crystal & space group & theory & result \\
\hline
Mg₃Al₄GaHgPd(011) & Amm2 & ML-RPBE & adsorption energy of CO by RPBE -0.42 eV \\
Ni₅La₃Cu₈O₁₆ & P4/mmm & ML-r2SCAN+U & predicted band gap 0.00 eV \\